crystal; symmetry; case; functional; remark; result
AgMgLiSi(331) slab; F-43m; -; ML-r2SCAN+rVV10; -; surface energy 0.84 J/m2
ScCd2AgO4; I-42m; -; ML-HSE06; -; electronic permittivity 4.10
dicalcium aluminate (Ca2Al2O5); Pbca; -; ML-HSE06; -; formation energy -3.14 eV/atom
largely disordered Ni3Mo electrode on a-HfO2; -; -; ML-r2SCAN; "a learned potential made the glass; this method failed a lab check"; effective work function 4.30 eV
ZnLaAsN; Fmmm; -; ML-r2SCAN; -; formation energy -0.86 eV/atom
NbCl2Se3 in bilayer form; -; -; ML-r2SCAN+rVV10; this method failed a lab check; work of separation 0.250 J/m²
tin (Sn); I41/amd; dilute Mo solute; ML-r2SCAN; -; heat of solution from its element 2.18 eV
Os(10-10)/1L-SnO junction; -; -; ML-r2SCAN+rVV10; -; unrelaxed work of separation 2.38 J/m²
amorphous Zr0.72Pb0.21La0.07O1.755; -; -; ML-r2SCAN with HSE06's shift; "a learned potential made the glass; this method failed a lab check"; estimated Tauc gap 3.94 eV
AlOBr; P4/nmm; at 300 K; ML-r2SCAN+rVV10; -; isotopically pure lattice thermal conductivity 14.9 W/(m K)
NaTaO3/PbTi0.25Zr0.75O3 heterostructure, pseudomorphic on SrSnO3(001); -; -; an ML model of a dielectric-dependent hybrid with spin–orbit coupling; this method failed a lab check; hole barrier from the first layer into the second -0.93 eV
graphite/1L-BiOI junction; -; -; ML-r2SCAN+rVV10; -; unrelaxed work of separation 0.26 J/m²